Predictions of a model fitted to DFT for real and hypothetical materials (not simulated directly):

| compound | space group | method | remark | minimum lattice thermal conductivity [W/(m K)] |
|---|---|---|---|---|
| BaBeSiO4 | Cm, no. 8 | ML-r²SCAN | - | 1.20 |
| GdPu2Cu2Sn6 | I4_1/amd, no. 141 | ML-r²SCAN | probably metallic, and in good metals electrons carry most of the heat | 0.517 |
| Hf6CrBi2 | P-62m | ML-r²SCAN | probably metallic, and in good metals electrons carry most of the heat | 0.545 |
| Pd2Al7 | P-31m, no. 162 | ML-r²SCAN | probably metallic, and in good metals electrons carry most of the heat | 1.12 |
| Ta3Nb4SbO16 | Pnnm, no. 58 | ML-r²SCAN | - | 1.25 |
| SrZn2V2O8 | Pmc21 | ML-r²SCAN | - | 1.08 |
| Mg2ZnWO6 | R3, no. 146 | ML-r²SCAN | - | 1.41 |
| Ta6Zn2Sn3C | Pm | ML-r²SCAN | probably metallic, and in good metals electrons carry most of the heat | 0.767 |
| La3Sc2ZrN6 | C2/m, no. 12 | ML-r²SCAN | probably metallic, and in good metals electrons carry most of the heat | 1.39 |
| TaPt6Al | P4/mmm | ML-r²SCAN | probably metallic, and in good metals electrons carry most of the heat | 0.85 |
| Cu3Ir5 | Cmmm, no. 65 | ML-r²SCAN | probably metallic, and in good metals electrons carry most of the heat | 1.01 |
| InSiO3 | P-31m, no. 162 | ML-r²SCAN | - | 1.41 |
| K2ThCr3O12 | C2/c, no. 15 | ML-r²SCAN | - | 0.696 |
| ScNiCoGa | F-43m, no. 216 | ML-r²SCAN | probably metallic, and in good metals electrons carry most of the heat | 1.20 |
| Zr3Ti4Li4 | Immm, no. 71 | ML-r²SCAN | probably metallic, and in good metals electrons carry most of the heat | 0.84 |
| Ca15Sc2ZnGa12 | P4/mmm | ML-r²SCAN | probably metallic, and in good metals electrons carry most of the heat | 0.670 |
| U3AlN5 | I4/mcm | ML-r²SCAN | probably metallic, and in good metals electrons carry most of the heat | 1.12 |
| TiMo2Ga | Ama2, no. 40 | ML-r²SCAN | probably metallic, and in good metals electrons carry most of the heat | 1.11 |
| LiY6Bi2Sb6Te17 | C2/m | ML-r²SCAN+rVV10 | probably metallic, and in good metals electrons carry most of the heat | 0.359 |
| HfSiRhAs | P2_1/m, no. 11 | ML-r²SCAN | probably metallic, and in good metals electrons carry most of the heat | 0.91 |
| NbV4Rh5 | P4/mmm, no. 123 | ML-r²SCAN | probably metallic, and in good metals electrons carry most of the heat | 1.22 |
| ScCr4CdGaSe13 | Pm, no. 6 | ML-r²SCAN | probably metallic, and in good metals electrons carry most of the heat | 0.534 |
| Ba3Ga2Ir3 | P6_3/mmc, no. 194 | ML-r²SCAN | probably metallic, and in good metals electrons carry most of the heat | 0.398 |
| Li2MoO3 | P-1 | ML-r²SCAN | - | 1.88 |